# Predictions of a model fitted to DFT for materials that may not exist

1. HfPt5Zn4 in P4/mmm: ML-r²SCAN incompressibility 198 GPa
2. Ag2MnGe in Fm-3m: ML-r²SCAN incompressibility 96 GPa